Machine-learning estimates, not calculations

| compound | method | remark | result |
|---|---|---|---|
| hexagonal tungsten carbide (10-11) deposited on bcc tungsten (111) | ML-r2SCAN+rVV10 | - | separation work 5.89 J/m² |
| cerium (001)/YB-terminated yttrium diboride (11−21) (aluminium diboride structure) interface | ML-r2SCAN+rVV10 | this method has passed no lab check, and failed one on pairs that react | ideal work of separation (W_sep) 2.57 J/m² |
| P21/c MoO2(100) on I4/mcm Ta5Ge3(101) | ML-r2SCAN+rVV10 | - | separation work 2.69 J/m² |
| P42/mnm Ti2N(110) on P42/mnm CoF2(110) | ML-r2SCAN+rVV10 | this method failed a lab check: work of separation | separation work 2.59 J/m² |
| kagome CoSn (20-21) deposited on cubic iridium (100) | ML-r2SCAN+rVV10 | - | separation work 4.22 J/m² |
| monoclinic tantalum diantimonide (20-1) deposited on cubic germanium (100) | ML-r2SCAN+rVV10 | this method failed a lab check: work of separation | separation work 1.17 J/m² |
| MoSi2-type TaNi2 (001) deposited on L10 platinum manganese (001) | ML-r2SCAN+rVV10 | - | separation work 4.29 J/m² |
| hexagonal YGa2 (10-11) deposited on orthorhombic chrome carbide (001) | ML-r2SCAN+rVV10 | - | separation work 3.43 J/m² |
| Pm-3m ScPt3(100) on Aem2 Bi2TeO5(100) | ML-r2SCAN+rVV10 | this method failed a lab check: work of separation | separation work 1.9 J/m² |
| tin (100)/dititanium nitride (101) (anti-rutile structure) interface | ML-r2SCAN+rVV10 | this method has passed no lab check, and failed one on pairs that react | ideal work of separation (W_sep) 2.51 J/m² |
| bcc molybdenum (100) deposited on rhombohedral barium hexafluorostannate (11-20) | ML-r2SCAN+rVV10 | this method failed a lab check: work of separation | separation work 1.23 J/m² |
| Pm-3m Sr3SnO(110) on Pnnm PtGe2(110) | ML-r2SCAN+rVV10 | - | separation work 1.46 J/m² |